Compound	Symmetry	System	Method	Remark	Result
Ni9Sn3Sb6Se7S6	P3m1	-	ML-r2SCAN+rVV10	-	shear modulus 37.9 GPa
NbN(100)/HfS2 monolayer junction	-	-	ML-r2SCAN+rVV10 with HSE06 band edges	this method failed a lab check	n-SBH 0.25 eV
Nb3Ga4	P63/m	Nb and Ga on each other's sites, charge: 0	ML-r2SCAN+rVV10	-	energy cost of swapping two nearby atoms 2.40 eV
Rb2TeSeS	Cc	(021) surface	ML-r2SCAN+rVV10	-	surface energy per unit area 0.31 J m⁻²
lanthanum scandium titanium oxide (La4Sc6Ti5O25)	Pnma	(211) facet	ML-r2SCAN+rVV10	-	surface energy per unit area 1.47 J m⁻²
Ca2Al2Ge2Te	P63mc	Ge–Ca antisite pair, charge: 0	ML-DFT-r2SCAN	-	energy cost of swapping two nearby atoms 4.35 eV
CrSbO4(150)	Cmm2	from the bulk band edges	ML-DFT-r2SCAN	-	VBM depth below vacuum 6.89 eV
glassy Se40Ge36In24	-	-	ML-r2SCAN+rVV10	a learned potential made the glass	E-modulus 41.0 GPa
bcc Ca	-	isolated Cu impurity	ML-DFT-r2SCAN	-	heat of solution ΔH_sol from the pure element 0.72 eV
amorphous SiO2/HfO2 with an oxide layer of 75% Li and 25% Y	-	-	ML-DFT-r2SCAN	a learned potential made the glass; this method failed a lab check; the HfO2 is largely crystalline	ΔVT -0.757 V
Ni2Pd8Pt intermetallic	C2/m	-	ML-DFT-r2SCAN	-	ωp 4.62 eV
zirconium tin telluride (ZrSnTe4)	P2/m	(21-1) facet	ML-DFT-r2SCAN	-	energy of adsorption of CH3 (r²SCAN meta-GGA) 0.69 eV